Values estimated by a neural network (not first-principles results)

* BiCrTaO6 (bismuth chromium tantalum oxide) [P-31c, no. 163]: ML-r2SCAN+U Weiss temperature 86 K
* PbBeS2 [R3m]: ML-r²SCAN effective mass of electrons along the crystallographic c axis 0.49 m_e